Neural-network predictions for possibly hypothetical materials (not simulated directly):

With ML-r2SCAN+rVV10 with HSE06 band edges, we obtain for the hexagonal MgMoN2(10-10)/orthorhombic Bi2TeO6(010) interface, lattice match 2 an Ev(MgMoN2) - Ev(Bi2TeO6) of 2.87 eV.